Neural-network predictions for possibly hypothetical materials

Task: estimate the ML-HSE06 with spin–orbit coupling result for the In0.75Ga0.25As0.25P0.75/Zn0.375Mg0.625Se0.875Te0.125 heterojunction, pseudomorphic on AlAs(001) (remark: this method failed a lab check).
Answer: conduction band step from In0.75Ga0.25As0.25P0.75 to Zn0.375Mg0.625Se0.875Te0.125 0.53 eV

Q: What does ML-HSE06 with spin–orbit coupling give for the Cd0.6875Zn0.3125Se/aluminum antimonide heterojunction, pseudomorphic on InP(110) (remark: this method failed a lab check)?
A: The conduction band step from Zn0.3125Cd0.6875Se to AlSb is 0.77 eV.

Q: What does ML-HSE06 with spin–orbit coupling give for the In0.375Al0.625As0.75P0.25/AlSb0.375As0.625 heterojunction, pseudomorphic on AlAs(001) (remark: this method failed a lab check)?
A: The conduction band step from In0.375Al0.625As0.75P0.25 to AlAs0.625Sb0.375 is -0.15 eV.

Q: What does ML-HSE06 with spin–orbit coupling give for the InP0.8125As0.1875/Zn0.0625Cd0.25Mg0.6875Se heterojunction, pseudomorphic on InP(001) (remark: this method failed a lab check)?
A: The conduction band step from InAs0.1875P0.8125 to Zn0.0625Cd0.25Mg0.6875Se is 0.52 eV.